Estimates for ideal, clean interfaces

formula & theory & remark & work of separation [J/m²] \\
\hline
Cu (111) on top of ThO$_{2}$ (111) & estimated r2SCAN+rVV10 & this method failed a lab check: a work of adhesion's change between two substrates & 1 \\
cubic ScRh$_{3}$ (100) on top of orthorhombic AlInN$_{2}$ (110) [wurtzite (10-10)] & estimated r2SCAN+rVV10 & this method failed a lab check: work of separation & 2.8 \\
tetragonal TiAl$_{3}$ (001) on top of cubic Pd$_{3}$Sn (100) & estimated r2SCAN+rVV10 & - & 5.3 \\
hexagonal Ta$_{2}$GaC (0001) on top of tetragonal MnIr (101) & estimated r2SCAN+rVV10 & - & 5.1 \\